Estimates, from a fitted model

Each compound, then its ML-estimated enthalpy of formation ΔH_f [eV/at.]
Dy3Sm -0.04
CoF5 -1.44
bromine monochloride -0.12
TbVSe4 -1.22
Gd5Bi3 -0.93
BTiN -1.36
Co5Sc -0.20
Ag3Ru3Si6Sn -0.24
MgIrO3 -1.74
Sr3Pb2S5 -1.64
ScSCl -2.31
K0.13Cs0.87Br -2.09
Si3As2 (R-3m) -0.14
CeSn2 -0.68
KIBr2 -1.09
GdPd2 -0.86
Mn3Si2Mo3O16 -2.30
cesium dibromoiodide -1.17
Al8Ge5S3O28 -2.47
Ta3Al2 -0.28
GdNbS4 -1.57
TbN0.9O0.1 -1.97
HfNb6Pt6 (Immm) -0.68
HfZr2 -0.05
Cu2Ga -0.10
Y3NiIF10 -3.68
HgC2 0.65
EuIr1.7Co0.3 -0.52
KBrO2 -0.82
FeAg3S3 -0.28
YbBi -0.92
LiPrCl4 -2.53